Estimated by a model fitted to DFT

P4/mmm Ba2Nb5O9(001) on Pa-3 PdSb2(100) / estimated r²SCAN+rVV10 / interfacial work of separation 1.13 J m-2
Cmc21 BaMgF4(010) on F-43m TiPtGe(110) / estimated r²SCAN+rVV10 / interfacial work of separation 1.2 J m-2
Cu(001) on LiCl(001) (rock salt structure) / estimated r²SCAN+rVV10 (remark: this method failed a lab check: a work of adhesion's change between two substrates) / interfacial work of separation 0.41 J m-2
P4/mmm FePt(100) on Fm-3m NiSi2(110) / estimated r²SCAN+rVV10 / interfacial work of separation 3.91 J m-2
monoclinic TiO(001)/cubic Yb(111) stack / estimated r²SCAN+rVV10 / interfacial work of separation 2 J m-2
R-3m NaErS2(0001) on P-3m1 La2O3(01-11) / estimated r²SCAN+rVV10 / interfacial work of separation 0.61 J m-2
hexagonal Tm(10-11)/γ′-Cu3Al(021) stack / estimated r²SCAN+rVV10 / interfacial work of separation 3.05 J m-2
fcc Cu(111)/monoclinic HfS3(001) stack / estimated r²SCAN+rVV10 (remark: this method failed a lab check: work of separation) / interfacial work of separation 1.12 J m-2
tetragonal W2B(211)/cubic ThN(111) stack / estimated r²SCAN+rVV10 / interfacial work of separation 3.93 J m-2
bcc Na(110)/tetragonal Hf2Ge(101) stack / estimated r²SCAN+rVV10 / interfacial work of separation 1.01 J m-2
Cmcm ScGe(010) on Fd-3m LaRh2(111) / estimated r²SCAN+rVV10 / interfacial work of separation 2.18 J m-2
film of Sb(0001) on Zr-terminated 211 MAX-structured Zr2SnC(0001) / estimated r²SCAN+rVV10 (remark: this method has passed no lab check, and failed one on pairs that react) / interfacial work of separation 2.79 J m-2
TaN(11-20) (P-62m)/cubic ZnGa2O4(100) stack / estimated r²SCAN+rVV10 (remark: this method failed a lab check: work of separation) / interfacial work of separation 1.6 J m-2
P42/mnm TaO2(110) on P6/mmm BaAg5(0001) / estimated r²SCAN+rVV10 / interfacial work of separation 1.16 J m-2
Ccce AuSn4(001) on P63/mmc Tl(10-10) / estimated r²SCAN+rVV10 / interfacial work of separation 1.08 J m-2
hexagonal MoSe2(0001)/rhombohedral NaErS2(10-14) stack / estimated r²SCAN+rVV10 / interfacial work of separation 0.32 J m-2